{"formula": "trigonal K2CeBr2Cl4", "sg": "P-3", "xc": "ML-r2SCAN+rVV10 shifted to the HSE06 gap", "ideal solar conversion efficiency of a 0.5 micron thick PV cell without phonon-assisted absorption [%]": 4.1}
{"formula": "trigonal K3Mo(PO4)2", "sg": "P-3m1", "xc": "ML-r2SCAN+U shifted to the HSE06 gap", "ideal solar conversion efficiency of a 0.5 micron thick PV cell without phonon-assisted absorption [%]": 0.1}
{"formula": "orthorhombic LiYO2", "sg": "Pnma", "xc": "ML-r2SCAN shifted to the HSE06 gap", "ideal solar conversion efficiency of a 0.5 micron thick PV cell without phonon-assisted absorption [%]": 0.0}
{"formula": "ZnFeO(VO4)", "sg": "Cc", "xc": "ML-r2SCAN+U shifted to the HSE06 gap", "ideal solar conversion efficiency of a 0.5 micron thick PV cell without phonon-assisted absorption [%]": 1.5}
{"formula": "C10H2N4O8Zn3", "sg": "C2/c", "xc": "ML-r2SCAN+rVV10 shifted to the HSE06 gap", "ideal solar conversion efficiency of a 0.5 micron thick PV cell without phonon-assisted absorption [%]": 0.1}
{"formula": "tetragonal AgAl5Te4Se4", "sg": "P-42m", "xc": "ML-r2SCAN+rVV10 shifted to the HSE06 gap", "ideal solar conversion efficiency of a 0.5 micron thick PV cell without phonon-assisted absorption [%]": 11.5}
{"formula": "CaZnH4", "sg": "I41/amd", "xc": "ML-r2SCAN shifted to the HSE06 gap", "ideal solar conversion efficiency of a 0.5 micron thick PV cell without phonon-assisted absorption [%]": 0.0}
{"formula": "orthorhombic Na3La3GePt3S10", "sg": "Cmcm", "xc": "ML-r2SCAN shifted to the HSE06 gap", "ideal solar conversion efficiency of a 0.5 micron thick PV cell without phonon-assisted absorption [%]": 21.1}
{"formula": "LiGdPdSn", "sg": "F-43m", "xc": "ML-r2SCAN shifted to the HSE06 gap", "ideal solar conversion efficiency of a 0.5 micron thick PV cell without phonon-assisted absorption [%]": 9.3}
{"formula": "monoclinic Rb6Ag3I7Br2Cl6", "sg": "C2/m", "xc": "ML-r2SCAN+rVV10 shifted to the HSE06 gap", "ideal solar conversion efficiency of a 0.5 micron thick PV cell without phonon-assisted absorption [%]": 21.1}
{"formula": "orthorhombic Zr5TeW6O30", "sg": "Pmn21", "xc": "ML-r2SCAN shifted to the HSE06 gap", "ideal solar conversion efficiency of a 0.5 micron thick PV cell without phonon-assisted absorption [%]": 0.0}
{"formula": "triclinic RbNaMo9S3I23", "sg": "P-1", "xc": "ML-r2SCAN+rVV10 shifted to the HSE06 gap", "ideal solar conversion efficiency of a 0.5 micron thick PV cell without phonon-assisted absorption [%]": 22.6}
{"formula": "Rb6Er8O12(O2)3", "sg": "P-1", "xc": "ML-r2SCAN shifted to the HSE06 gap", "ideal solar conversion efficiency of a 0.5 micron thick PV cell without phonon-assisted absorption [%]": 0.2}
{"formula": "triclinic La3Ti4Cu3As3O18", "sg": "P1", "xc": "ML-r2SCAN+U shifted to the HSE06 gap", "ideal solar conversion efficiency of a 0.5 micron thick PV cell without phonon-assisted absorption [%]": 18.6}
{"formula": "cubic CsAg3ZrSe4", "sg": "P-43m", "xc": "ML-r2SCAN+rVV10 shifted to the HSE06 gap", "ideal solar conversion efficiency of a 0.5 micron thick PV cell without phonon-assisted absorption [%]": 3.6}
{"formula": "rhombohedral Mg2MoVO6", "sg": "R3", "xc": "ML-r2SCAN+U shifted to the HSE06 gap", "ideal solar conversion efficiency of a 0.5 micron thick PV cell without phonon-assisted absorption [%]": 25.5}